GaSb/In$_{0.625}$Al$_{0.125}$Ga$_{0.25}$As heterostructure on InAs(001) | ML-HSE06 with spin–orbit coupling (remark: this method failed a lab check) | CBO (In$_{0.625}$Al$_{0.125}$Ga$_{0.25}$As relative to GaSb) -0.7 eV
Al$_{x}$Ga$_{1-x}$P (x = 0.75)/Zn$_{x}$Mg$_{1-x}$Se (x = 0.8125) heterostructure on GaAs$_{0.5}$P$_{0.5}$(001) | ML-HSE06 with spin–orbit coupling (remark: this method failed a lab check) | CBO (Zn$_{0.8125}$Mg$_{0.1875}$Se relative to Al$_{0.75}$Ga$_{0.25}$P) 0.2 eV
In0.625Al0.0625Ga0.3125As0.8125Sb0.1875/AlAs0.1875Sb0.8125 on InAs(001) | ML-HSE06 with spin–orbit coupling (remark: this method failed a lab check) | CBO (AlAs$_{0.1875}$Sb$_{0.8125}$ relative to In$_{0.625}$Al$_{0.0625}$Ga$_{0.3125}$As$_{0.8125}$Sb$_{0.1875}$) 1.1 eV
Cd$_{0.9375}$Mg$_{0.0625}$S$_{0.125}$Te$_{0.875}$/Zn$_{x}$Mg$_{1-x}$Te (x = 0.125) heterostructure on InSb(110) | ML-HSE06 with spin–orbit coupling (remark: this method failed a lab check) | CBO (Zn$_{0.125}$Mg$_{0.875}$Te relative to Cd$_{0.9375}$Mg$_{0.0625}$S$_{0.125}$Te$_{0.875}$) 1.0 eV
Hg$_{0.1875}$Cd$_{0.8125}$S$_{0.75}$Te$_{0.25}$/In$_{x}$Ga$_{1-x}$Sb (x = 0.375) heterostructure on GaSb(110) | ML-HSE06 with spin–orbit coupling (remark: this method failed a lab check) | CBO (In$_{0.375}$Ga$_{0.625}$Sb relative to Hg$_{0.1875}$Cd$_{0.8125}$S$_{0.75}$Te$_{0.25}$) 0.6 eV
ZnS$_{0.5625}$Se$_{0.125}$Te$_{0.3125}$/In$_{0.0625}$Ga$_{0.9375}$As$_{0.0625}$P$_{0.9375}$ heterostructure on GaAs$_{0.375}$P$_{0.625}$(001) | ML-HSE06 with spin–orbit coupling (remark: this method failed a lab check) | CBO (In$_{0.0625}$Ga$_{0.9375}$As$_{0.0625}$P$_{0.9375}$ relative to ZnS$_{0.5625}$Se$_{0.125}$Te$_{0.3125}$) 0.0 eV
Si$_{1-x}$Ge$_{x}$ (x = 0.75)/Si$_{1-x}$Sn$_{x}$ (x = 0.125) heterostructure on MgS$_{0.75}$Te$_{0.25}$(001) | ML-HSE06 with spin–orbit coupling (remark: this method failed a lab check) | CBO (Si$_{0.875}$Sn$_{0.125}$ relative to Si$_{0.25}$Ge$_{0.75}$) -0.3 eV
In$_{x}$Ga$_{1-x}$Sb (x = 0.5)/AlAs$_{1-x}$Sb$_{x}$ (x = 0.75) heterostructure on In$_{0.125}$Al$_{0.875}$Sb(001) | ML-HSE06 with spin–orbit coupling (remark: this method failed a lab check) | CBO (AlAs$_{0.25}$Sb$_{0.75}$ relative to In$_{0.5}$Ga$_{0.5}$Sb) 0.4 eV
In$_{x}$Al$_{1-x}$As (x = 0.1875)/Si$_{1-x}$Ge$_{x}$ (x = 0.5625) heterostructure on GaAs(110) | ML-HSE06 with spin–orbit coupling (remark: this method failed a lab check) | CBO (Si$_{0.4375}$Ge$_{0.5625}$ relative to In$_{0.1875}$Al$_{0.8125}$As) -0.1 eV
In$_{x}$Ga$_{1-x}$As (x = 0.875)/Hg$_{0.1875}$Cd$_{0.1875}$Mg$_{0.625}$S$_{0.9375}$Te$_{0.0625}$ heterostructure on InP(001) | ML-HSE06 with spin–orbit coupling (remark: this method failed a lab check) | CBO (Hg$_{0.1875}$Cd$_{0.1875}$Mg$_{0.625}$S$_{0.9375}$Te$_{0.0625}$ relative to In$_{0.875}$Ga$_{0.125}$As) 0.6 eV
In$_{0.6875}$Ga$_{0.3125}$As$_{0.4375}$Sb$_{0.5625}$/In$_{x}$Ga$_{1-x}$Sb (x = 0.3125) heterostructure on InAs(001) | ML-HSE06 with spin–orbit coupling (remark: this method failed a lab check) | CBO (In$_{0.3125}$Ga$_{0.6875}$Sb relative to In$_{0.6875}$Ga$_{0.3125}$As$_{0.4375}$Sb$_{0.5625}$) 0.4 eV
In$_{x}$Ga$_{1-x}$As (x = 0.75)/Al$_{x}$Ga$_{1-x}$Sb (x = 0.125) heterostructure on InP(001) | ML-HSE06 with spin–orbit coupling (remark: this method failed a lab check) | CBO (Al$_{0.125}$Ga$_{0.875}$Sb relative to In$_{0.75}$Ga$_{0.25}$As) 1.0 eV
In$_{0.5625}$Al$_{0.375}$Ga$_{0.0625}$As/Al$_{0.625}$Ga$_{0.375}$As$_{0.8125}$Sb$_{0.1875}$ heterostructure on InP(110) | ML-HSE06 with spin–orbit coupling (remark: this method failed a lab check) | CBO (Al$_{0.625}$Ga$_{0.375}$As$_{0.8125}$Sb$_{0.1875}$ relative to In$_{0.5625}$Al$_{0.375}$Ga$_{0.0625}$As) 0.4 eV
Si/GaAs$_{1-x}$Sb$_{x}$ (x = 0.375) heterostructure on Si$_{0.5}$Ge$_{0.5}$(001) | ML-HSE06 with spin–orbit coupling (remark: this method failed a lab check) | CBO (GaAs$_{0.625}$Sb$_{0.375}$ relative to Si) 0.6 eV
In0.5Ga0.5As/GaAs0.375Sb0.625 on GaAs(001) | ML-HSE06 with spin–orbit coupling (remark: this method failed a lab check) | CBO (GaAs$_{0.375}$Sb$_{0.625}$ relative to In$_{0.5}$Ga$_{0.5}$As) 0.5 eV
Al$_{x}$Ga$_{1-x}$As (x = 0.375)/Zn$_{0.875}$Cd$_{0.125}$S$_{0.5}$Se$_{0.375}$Te$_{0.125}$ heterostructure on GaAs(001) | ML-HSE06 with spin–orbit coupling (remark: this method failed a lab check) | CBO (Zn$_{0.875}$Cd$_{0.125}$S$_{0.5}$Se$_{0.375}$Te$_{0.125}$ relative to Al$_{0.375}$Ga$_{0.625}$As) -0.3 eV
GaP/Al$_{x}$Ga$_{1-x}$As (x = 0.25) heterostructure on AlAs$_{0.875}$P$_{0.125}$(001) | ML-HSE06 with spin–orbit coupling (remark: this method failed a lab check) | CBO (Al$_{0.25}$Ga$_{0.75}$As relative to GaP) 0.2 eV
In$_{x}$Ga$_{1-x}$As (x = 0.8125)/Hg$_{x}$Zn$_{1-x}$Se (x = 0.3125) heterostructure on InAs(110) | ML-HSE06 with spin–orbit coupling (remark: this method failed a lab check) | CBO (Hg$_{0.3125}$Zn$_{0.6875}$Se relative to In$_{0.8125}$Ga$_{0.1875}$As) 0.1 eV
In0.1875Al0.8125P/GaAs on In0.3125Al0.25Ga0.4375As(110) | ML-HSE06 with spin–orbit coupling (remark: this method failed a lab check) | CBO (GaAs relative to In$_{0.1875}$Al$_{0.8125}$P) -0.3 eV
In$_{x}$Al$_{1-x}$As (x = 0.4375)/AlAs heterostructure on In$_{0.25}$Ga$_{0.75}$As(110) | ML-HSE06 with spin–orbit coupling (remark: this method failed a lab check) | CBO (AlAs relative to In$_{0.4375}$Al$_{0.5625}$As) 0.0 eV
In$_{0.1875}$Ga$_{0.8125}$As$_{0.1875}$P$_{0.8125}$/GaAs heterostructure on Si$_{0.95}$Ge$_{0.05}$(110) | ML-HSE06 with spin–orbit coupling (remark: this method failed a lab check) | CBO (GaAs relative to In$_{0.1875}$Ga$_{0.8125}$As$_{0.1875}$P$_{0.8125}$) -0.1 eV
GaAs$_{0.5}$P$_{0.375}$Sb$_{0.125}$/GaAs heterostructure on GaSb(001) | ML-HSE06 with spin–orbit coupling (remark: this method failed a lab check) | CBO (GaAs relative to GaAs$_{0.5}$P$_{0.375}$Sb$_{0.125}$) -0.1 eV
Al0.125Ga0.875As/Zn0.9375Mg0.0625Se on Ge(110) | ML-HSE06 with spin–orbit coupling (remark: this method failed a lab check) | CBO (Zn$_{0.9375}$Mg$_{0.0625}$Se relative to Al$_{0.125}$Ga$_{0.875}$As) 0.0 eV
AlP/GaAs0.9375P0.0625 on GaAs(110) | ML-HSE06 with spin–orbit coupling (remark: this method failed a lab check) | CBO (GaAs$_{0.9375}$P$_{0.0625}$ relative to AlP) 0.2 eV